ML-r²SCAN+rVV10 gives a two-layer Ti2SbSe2 slab (remark: this method failed a lab check) an ideal work of separation of 0.391 J/m2.

ML-r²SCAN+rVV10 gives a two-layer Co2AgF12 slab (remark: this method failed a lab check) an ideal work of separation of 0.298 J/m2.

ML-r²SCAN+rVV10 predicts that a two-layer RbBiP2Te6 slab (remark: this method failed a lab check) has an ideal work of separation of 0.271 J/m2.

ML-r²SCAN+rVV10 predicts that bilayer AgI2 (remark: this method failed a lab check) has an ideal work of separation of 0.253 J/m2.

ML-r²SCAN+rVV10 gives a two-layer LiSbO2 slab (remark: this method failed a lab check) an ideal work of separation of 0.275 J/m2.

ML-r²SCAN+rVV10 gives a two-layer Ta2MoTe6 slab (remark: this method failed a lab check) an ideal work of separation of 0.363 J/m2.

ML-r²SCAN+rVV10 predicts that a two-layer HfTeS4 slab (remark: this method failed a lab check) has an ideal work of separation of 0.256 J/m2.

ML-r²SCAN+rVV10 predicts that bilayer VSiTe3 (remark: this method failed a lab check) has an ideal work of separation of 0.290 J/m2.

ML-r²SCAN+rVV10 gives a two-layer HgSc2S4 slab (remark: this method failed a lab check) an ideal work of separation of 0.381 J/m2.

ML-r²SCAN+rVV10 gives bilayer AlO(OH) (remark: this method failed a lab check) an ideal work of separation of 0.931 J/m2.

ML-r²SCAN+rVV10 predicts that bilayer AlSb2S4Cl (remark: this method failed a lab check) has an ideal work of separation of 0.348 J/m2.

ML-r²SCAN+rVV10 gives a two-layer GaTe slab (remark: this method failed a lab check) an ideal work of separation of 0.232 J/m2.

ML-r²SCAN+rVV10 gives bilayer GeFeSe4 (remark: this method failed a lab check) an ideal work of separation of 0.324 J/m2.

ML-r²SCAN+rVV10 predicts that bilayer Nb2CSi2 (remark: this method failed a lab check) has an ideal work of separation of 0.420 J/m2.

ML-r²SCAN+rVV10 predicts that bilayer CaCl2 (remark: this method failed a lab check) has an ideal work of separation of 0.194 J/m2.

ML-r²SCAN+rVV10 predicts that a two-layer YP2S7 slab (remark: this method failed a lab check) has an ideal work of separation of 0.215 J/m2.

ML-r²SCAN+rVV10 gives a two-layer Cr3S4 slab (remark: this method failed a lab check) an ideal work of separation of 0.366 J/m2.

ML-r²SCAN+rVV10 gives a two-layer RbF(H2O)2 slab (remark: this method failed a lab check) an ideal work of separation of 0.551 J/m2.

ML-r²SCAN+rVV10 predicts that the CuBiP2S6 homobilayer (parent space group 148) (remark: this method failed a lab check) has an ideal work of separation of 0.266 J/m2.

ML-r²SCAN+rVV10 predicts that bilayer NiSe3 (remark: this method failed a lab check) has an ideal work of separation of 0.446 J/m2.

ML-r²SCAN+rVV10 predicts that a two-layer Cd2Tl2Se5 slab (remark: this method failed a lab check) has an ideal work of separation of 0.345 J/m2.

ML-r²SCAN+rVV10 gives bilayer CaHBr (remark: this method failed a lab check) an ideal work of separation of 0.278 J/m2.

ML-r²SCAN+rVV10 predicts that a two-layer FeO(OH) slab (remark: this method failed a lab check) has an ideal work of separation of 0.912 J/m2.

ML-r²SCAN+rVV10 predicts that bilayer VH4 (remark: this method failed a lab check) has an ideal work of separation of 0.416 J/m2.

ML-r²SCAN+rVV10 gives a two-layer PbBi2Te4 slab (remark: this method failed a lab check) an ideal work of separation of 0.307 J/m2.

ML-r²SCAN+rVV10 predicts that a two-layer MoNCl3 slab (remark: this method failed a lab check) has an ideal work of separation of 0.161 J/m2.

ML-r²SCAN+rVV10 predicts that a two-layer HfI2 slab (remark: this method failed a lab check) has an ideal work of separation of 0.257 J/m2.

ML-r²SCAN+rVV10 gives a two-layer Zr5P2S4 slab (remark: this method failed a lab check) an ideal work of separation of 0.374 J/m2.

ML-r²SCAN+rVV10 predicts that a two-layer Sb2Se2Te slab (remark: this method failed a lab check) has an ideal work of separation of 0.310 J/m2.

ML-r²SCAN+rVV10 predicts that a two-layer VRuSe4 slab (remark: this method failed a lab check) has an ideal work of separation of 0.376 J/m2.

ML-r²SCAN+rVV10 gives a two-layer NbSiS3 slab (remark: this method failed a lab check) an ideal work of separation of 0.299 J/m2.

ML-r²SCAN+rVV10 gives a two-layer AlTe slab (remark: this method failed a lab check) an ideal work of separation of 0.215 J/m2.